These calculated values have been blurred a little, so none is exact

- GeO2 in P42/mnm, Si migration by the interstitial mechanism, rutile, charge +4: approximate HSE06 energy barrier for migration along [0 0 1] 1.03 eV